Machine-learning estimates, not calculations

crystal & functional & remark & work of separation [J m-2] \\
\hline
I4$_{1}$/amd Mo$_{2}$N(001) on Pnma TcP$_{3}$(100) & ML-estimated r2SCAN+rVV10 & this method failed a lab check: work of separation & 2.72 \\
film of Sc(0001) on Ti-terminated Ti$_{3}$AlC$_{2}$(0001) & ML-estimated r2SCAN+rVV10 & this method has passed no lab check, and failed one on pairs that react & 3.11 \\
P6/mmm MgB$_{2}$(10$\bar{1}$0) on Cmce LaOS(201) & ML-estimated r2SCAN+rVV10 & this method failed a lab check: work of separation & 1.82 \\
P$\bar{4}$2$_{1}$c Pd$_{4}$S(001) on R$\bar{3}$m LiPb(01$\bar{1}$2) & ML-estimated r2SCAN+rVV10 & - & 2.41 \\
Cmce Ga(001) on Pm-3m TiIr3(100) & ML-estimated r2SCAN+rVV10 & - & 4.39 \\
R$\bar{3}$m PdCoO$_{2}$(0001) on R$\bar{3}$m Sb(01$\bar{1}$5) & ML-estimated r2SCAN+rVV10 & - & 2.96 \\
Fm$\bar{3}$m Co$_{2}$MnSn(111) on Fm$\bar{3}$m MgS(100) & ML-estimated r2SCAN+rVV10 & this method failed a lab check: work of separation & 1.45 \\
P$\bar{6}$m2 WC(10$\bar{1}$0) on F$\bar{4}$3m CdS(111)B & ML-estimated r2SCAN+rVV10 & this method failed a lab check: work of separation & 0.8 \\
Fm-3m ScSb(100) on Pnma Pt2Ge3(100) & ML-estimated r2SCAN+rVV10 & - & 1.92 \\
Fm-3m YB12(111) on Pm-3m NdHg(111) & ML-estimated r2SCAN+rVV10 & - & 3.64 \\
I4/mcm Pt$_{3}$Ge(101) on Fm$\bar{3}$m Pt(110) & ML-estimated r2SCAN+rVV10 & - & 3.66 \\
Fd$\bar{3}$m LiZn(111) on Fm$\bar{3}$m Pd(111) & ML-estimated r2SCAN+rVV10 & - & 2.96 \\